SnAgCa (101̄0) surface (space group P6̄m2, hexagonal) | ML-r2SCAN meta-GGA | γ_surf 1.01 J m⁻²
YSi11Ga (space group Imm2), (110) surface | ML-r2SCAN meta-GGA | γ_surf 1.15 J m⁻²